{"formula": "ScIn4NiIrRh", "sg": "I4/mmm", "xc": "ML-r2SCAN meta-GGA", "interband ε2 (0.75 eV)": 39.6}
{"formula": "ScCu6Sb4", "sg": "P-6m2", "xc": "ML-r2SCAN meta-GGA", "interband ε2 (0.75 eV)": 43.7}
{"formula": "Bi3P", "sg": "P-1", "xc": "ML-r²SCAN+rVV10", "interband ε2 (0.75 eV)": 49.3}
{"formula": "BaLa2V2In2", "sg": "R-3m", "xc": "ML-r2SCAN meta-GGA", "interband ε2 (0.75 eV)": 30.4}
{"formula": "Y3Au4", "sg": "I4/mmm", "xc": "ML-r2SCAN meta-GGA", "interband ε2 (0.75 eV)": 28.6}
{"formula": "ThAl", "sg": "Cmcm", "xc": "ML-r2SCAN meta-GGA", "interband ε2 (0.75 eV)": 49.0}
{"formula": "Pt3BSb", "sg": "P-1", "xc": "ML-r2SCAN meta-GGA", "interband ε2 (0.75 eV)": 46.1}
{"formula": "Au5Zn7", "sg": "C2/m", "xc": "ML-r2SCAN meta-GGA", "interband ε2 (0.75 eV)": 70}
{"formula": "La2YSb3", "sg": "P-3m1", "xc": "ML-r²SCAN+rVV10", "interband ε2 (0.75 eV)": 6.1}
{"formula": "Ag3Ni", "sg": "P-6m2", "xc": "ML-r2SCAN meta-GGA", "interband ε2 (0.75 eV)": 38.7}
{"formula": "Sc4Ru2PtMg", "sg": "R-3m", "xc": "ML-r2SCAN meta-GGA", "interband ε2 (0.75 eV)": 55}
{"formula": "LaMg5Ni2", "sg": "Immm", "xc": "ML-r2SCAN meta-GGA", "interband ε2 (0.75 eV)": 56}
{"formula": "Ca2Y2Pt3Rh", "sg": "P6/mmm", "xc": "ML-r2SCAN meta-GGA", "interband ε2 (0.75 eV)": 37.9}
{"formula": "PtGd3S6", "sg": "P6322", "xc": "ML-r2SCAN meta-GGA", "interband ε2 (0.75 eV)": 4.54}
{"formula": "Ba2MgAg3Zn4", "sg": "P-4m2", "xc": "ML-r2SCAN meta-GGA", "interband ε2 (0.75 eV)": 54}
{"formula": "Ba6Sr12Ca", "sg": "R-3", "xc": "ML-r2SCAN meta-GGA", "interband ε2 (0.75 eV)": 37.6}
{"formula": "ZrBRh6", "sg": "P4/mmm", "xc": "ML-r2SCAN meta-GGA", "interband ε2 (0.75 eV)": 58}
{"formula": "ScPdIn2", "sg": "P4/nmm", "xc": "ML-r2SCAN meta-GGA", "interband ε2 (0.75 eV)": 47.0}
{"formula": "Sc8Mn2Al2In3Cu6", "sg": "Cm", "xc": "ML-r2SCAN meta-GGA", "interband ε2 (0.75 eV)": 42.7}
{"formula": "Sr4In7Fe2P7", "sg": "R3m", "xc": "ML-r2SCAN meta-GGA", "interband ε2 (0.75 eV)": 9.1}
{"formula": "Pt2InGa", "sg": "R-3m", "xc": "ML-r2SCAN meta-GGA", "interband ε2 (0.75 eV)": 24.9}
{"formula": "HfGa4Ir12Ru3", "sg": "P21/m", "xc": "ML-r2SCAN meta-GGA", "interband ε2 (0.75 eV)": 73}
{"formula": "Sc3VAg3Pt7", "sg": "P-62m", "xc": "ML-r2SCAN meta-GGA", "interband ε2 (0.75 eV)": 47.2}
{"formula": "CoZn3Al2", "sg": "P4/mmm", "xc": "ML-r2SCAN meta-GGA", "interband ε2 (0.75 eV)": 43.2}